crystal	symmetry	case	functional	remark	result
HgCdTe (12.5% Hg)–CdSSe (12.5% Se) heterointerface (substrate: Zn₀.₃₇₅Cd₀.₆₂₅Se(001))	-	-	ML-HSE06 with spin–orbit coupling	this method failed a lab check	CBO (second layer relative to the first layer) -0.46 eV
Ag₂TiSe₃	C2/m	V_Ag	ML-r2SCAN with HSE06 band edges	further charges may be stable	acceptor ionization energy (0/-) 0.02 eV
Pd(001) on CdF2(110) (fluorite structure)	-	-	ML-r2SCAN+rVV10 with HSE06 band edges	-	electron Schottky barrier 1.24 eV
Ag2BeSnS4	I-4	Sb on Sn's site	ML-hybrid DFT (HSE06)	further charges may be stable	acceptor ionization energy (0/-) 1.64 eV
VTe₂/monolayer BiOI	-	-	ML-r2SCAN+rVV10	-	work of separation without relaxation 0.23 J m-2
amorphous Si₂₃.₅La₉.₆Ti₂.₅O₆₀.₆N₃.₉	-	-	ML-DFT (r2SCAN)	a learned potential made the glass	energy of formation (E_form) -3.03 eV/atom
NbO	Pm-3m	-	ML-PBEsol with spin–orbit coupling	-	intrinsic resistivity at 300 K 18.7 μΩ-cm
AlInAs₂(100) [zincblende (110)] on a CaCN₂(01-12) substrate	-	-	ML-r2SCAN+rVV10 with HSE06 band edges	-	VBO (film relative to the substrate) 2.04 eV
ScPdCuSi2	I-4m2	-	ML-DFT (r2SCAN)	-	heat of formation -0.67 eV/atom
LiTiO(VO₄)	P-1	-	ML-r2SCAN+U	-	me* 2.72 m₀
CaPd₂Bi₂	I4/mmm	(Bi_Pd + Pd_Bi) defect complex, charge: 0	ML-DFT (r2SCAN)	-	swap energy ΔE_swap for two nearby atoms 1.51 eV
(10-11) Ta₃₅Fe₂Ir₃N₂₀ surface	R-3m	-	ML-DFT (r2SCAN)	-	surface energy γ 2.73 J m-2
crystalline AlTiN2 on amorphous HfO2	-	-	ML-DFT (r2SCAN)	a learned potential made the glass	ideal work of separation with unrelaxed surfaces 2.23 J m-2
Ba3SiTeSe4	I4/mcm	interstitial Ba	ML-hybrid DFT (HSE06)	further charges may be stable	trap level Et − Ev (+/0) 2.21 eV
BaAl2GeSe6	P1	-	ML-r2SCAN+rVV10	-	heat of formation -1.14 eV/atom
TlHCl2	I4/mcm	(001) surface	ML-DFT (r2SCAN)	-	surface energy γ 0.10 J m-2
β-(Al₀.₁₂₅Ga₀.₈₇₅)₂O₃–β-Ga₂O₃ heterointerface (substrate: β-AlGaO₃(010))	-	-	an ML model of a dielectric-dependent hybrid with spin–orbit coupling	this method failed a lab check	VBO (first layer relative to the second layer) 0.04 eV
InSbTe	Cm	at T = 300 K	ML-r2SCAN+rVV10	-	lattice thermal conductivity κ_pure of isotopically pure material 2.84 W/(m K)
Y2Fe2Al2O9	Pbam	(001) surface, from the bulk band edges	ML-hybrid DFT (HSE06)	-	VBM depth below vacuum 6.69 eV
(150) Y₂Rh₄Zn₃ surface	Cmce	-	ML-DFT (r2SCAN)	-	surface energy γ 1.60 J m-2
KRh4Se2	Cmmm	(010) surface	ML-DFT (r2SCAN)	-	energy of adsorption of OH (r²SCAN meta-GGA) -0.23 eV
Y4MgCu3	Pmmm	neutral Cu vacancy, Cu-rich	ML-DFT (r2SCAN)	-	formation enthalpy 0.88 eV
MgTa₂F₁₂	P-1	Mg diffusion via vacancies, ion charge: 2, path: the easiest	ML-r2SCAN+rVV10 on a learned potential's paths	-	activation energy for migration 1.74 eV
CaYNiBiO6	Pc	-	ML-r2SCAN+U	-	me* 0.72 m₀
amorphous Si34Al31W25Sn10 oxide	-	-	ML-r2SCAN+rVV10	a learned potential made the glass	Young's modulus E 60 GPa
La₄Cu₃Bi₁₃Sb₇	P-4m2	-	ML-r2SCAN+rVV10	-	bulk modulus B 57 GPa
Al₄In₂Si₆Ni₇PdPb	P2/m	-	ML-hybrid DFT (HSE06)	-	predicted energy band gap 0.00 eV
(001) Ni₃Pt₄ surface	C2/m	-	ML-RPBE	-	DFT-RPBE adsorption energy E_ads of H -0.28 eV
La₃TaO₇(001) on a Li₃Sb(110) substrate	-	-	ML-r2SCAN+rVV10 with HSE06 band edges	-	VBO (film relative to the substrate) -3.75 eV
crystalline Ta₃TiN₄ electrode on a-Al₂O₃, interfacial oxygen 7 nm⁻²	-	-	ML-DFT (r2SCAN)	a learned potential made the glass; this method failed a lab check	Φm,eff 5.65 eV
CdIn₂Cl₆	R3	-	ML-r2SCAN+rVV10	-	me* 0.73 m₀
CaLaIr2Ga	Imm2	neutral Ga vacancy, Ga-rich	ML-DFT (r2SCAN)	-	formation enthalpy 2.28 eV